Estimates, from a fitted model

# ML-estimated volume per atom [Å³/atom]
URb4C3O11 = 16.60
Cr2U3NaS3O7 = 14.94
NaU0.08Pu0.92CO5 = 13.14
USiHg = 21.5
Ti2Th0.39La0.61 = 23.2
CdTh2 = 29.7
O4S3U4 = 16.63
Nb1.96Pa0.04S3O14 = 13.51
UCu2S3 = 19.43
PuZr6UCu3S15 = 20.0
ZnCdS4Th4N4 = 19.17
ThB4Ir4 = 12.56
P-1 Rb2UCl4O4 = 25.0
gadolinium polonide = 31.4
PuAs2H4SiO7 = 11.90
U5Rb4Br2O16 = 19.21
PaSmTeBr2O12 = 15.83
Na2O7U0.8Cr1.2 = 14.67
Pb3UZn3V2O14 = 14.77
ThLa2O5 = 16.35
Rb2USiS6 = 27.4
UOs2Ge2 = 17.46
Gd0.65U0.35GePt (I4_1md, tetragonal) = 19.75
Hf0.24Pu0.76S2 = 21.0